At the ML-r²SCAN level, Si22Sb33Se45 glass (remark: a learned potential made the glass) shows a dielectric constant κ (static) of 14.6.
At the ML-r²SCAN level, Al39As28Te33 glass (remark: a learned potential made the glass) shows a dielectric constant κ (static) of 14.0.
According to ML-r²SCAN, Sb14Te26Se60 glass (remark: a learned potential made the glass) has a dielectric constant κ (static) of 24.2.
According to ML-r²SCAN, W34Se35S31 glass (remark: a learned potential made the glass) has a dielectric constant κ (static) of 12.4.
At the ML-r²SCAN level, 86GeO2·14SnO2 glass (remark: a learned potential made the glass) shows a dielectric constant κ (static) of 6.65.
At the ML-r²SCAN level, amorphous La46Hf38Si16 oxynitride with 62% N (remark: a learned potential made the glass) shows a dielectric constant κ (static) of 23.8.
According to ML-r²SCAN, 32.5Bi2O3·46.4ZrO2·21.2MgO glass (remark: a learned potential made the glass) has a dielectric constant κ (static) of 23.5.
According to ML-r²SCAN, 71.4BaO·9.9Al2O3·18.7HfO2 glass (remark: a learned potential made the glass) has a dielectric constant κ (static) of 15.3.
At the ML-r²SCAN level, Si0.95Ba0.05O1.752N0.132 glass (remark: a learned potential made the glass) shows a dielectric constant κ (static) of 4.75.
At the ML-r²SCAN level, P82Te18 glass (remark: a learned potential made the glass) shows a dielectric constant κ (static) of 15.3.
According to ML-r²SCAN, 60.2SiO2·20.5B2O3·19.3TiO2 glass (remark: a learned potential made the glass) has a dielectric constant κ (static) of 4.74.
At the ML-r²SCAN level, Si0.55B0.45O1.57N0.137 glass (remark: a learned potential made the glass) shows a dielectric constant κ (static) of 3.81.
According to ML-r²SCAN, Si0.61Al0.24Y0.08B0.07O0.722N0.722 glass (remark: a learned potential made the glass) has a dielectric constant κ (static) of 8.3.
At the ML-r²SCAN level, 88.7Ga2O3·11.3MgO glass (remark: a learned potential made the glass) shows a dielectric constant κ (static) of 11.1.
At the ML-r²SCAN level, amorphous La52Co48 oxide (remark: a learned potential made the glass) shows a dielectric constant κ (static) of 20.4.
According to ML-r²SCAN, 47.4HfO2·47.4SiO2·5.3Nb2O5 glass (remark: a learned potential made the glass) has a dielectric constant κ (static) of 10.0.
According to ML-r²SCAN, amorphous Ti34Hf34Al32 oxide (remark: a learned potential made the glass) has a dielectric constant κ (static) of 18.1.
At the ML-r²SCAN level, 78.8TeO2·17.6TiO2·3.6Nb2O5 glass (remark: a learned potential made the glass) shows a dielectric constant κ (static) of 24.7.
At the ML-r²SCAN level, amorphous Al62Ca21Hf17 oxide (remark: a learned potential made the glass) shows a dielectric constant κ (static) of 11.1.
At the ML-r²SCAN level, 87HfO2·9.6Al2O3·3.4La2O3 glass (remark: a learned potential made the glass) shows a dielectric constant κ (static) of 18.0.
According to ML-r²SCAN, amorphous Sb33In23Se44 (remark: a learned potential made the glass) has a dielectric constant κ (static) of 33.4.
According to ML-r²SCAN, 69.3Ta2O5·24.6HfO2·6.1Al2O3 glass (remark: a learned potential made the glass) has a dielectric constant κ (static) of 17.4.
At the ML-r²SCAN level, Si0.82B0.18O1.228N0.454 glass (remark: a learned potential made the glass) shows a dielectric constant κ (static) of 4.66.
According to ML-r²SCAN, amorphous Hf65Zr20Al9Si6 oxide (remark: a learned potential made the glass) has a dielectric constant κ (static) of 18.1.
According to ML-r²SCAN, 80.2BaO·15Y2O3·4.8Al2O3 glass (remark: a learned potential made the glass) has a dielectric constant κ (static) of 17.0.
According to ML-r²SCAN, Si0.65Ge0.18Li0.17O1.205N0.36 glass (remark: a learned potential made the glass) has a dielectric constant κ (static) of 6.12.
According to ML-r²SCAN, 37In2O3·50.7ZnO·12.3GeO2 glass (remark: a learned potential made the glass) has a dielectric constant κ (static) of 14.5.
According to ML-r²SCAN, 70.7HfO2·16.5Y2O3·5.5La2O3·7.3PbO glass (remark: a learned potential made the glass) has a dielectric constant κ (static) of 20.4.
At the ML-r²SCAN level, 88SiO2·12ZnO glass (remark: a learned potential made the glass) shows a dielectric constant κ (static) of 4.40.
At the ML-r²SCAN level, amorphous Al35N35H22C8 at 1.921 g/cm³ (remark: a learned potential made the glass) shows a dielectric constant κ (static) of 6.60.
At the ML-r²SCAN level, 51.6TiO2·43.2SiO2·5.3Ga2O3 glass (remark: a learned potential made the glass) shows a dielectric constant κ (static) of 10.6.
At the ML-r²SCAN level, amorphous Fe71Zr20P9 oxide (remark: a learned potential made the glass) shows a dielectric constant κ (static) of 15.3.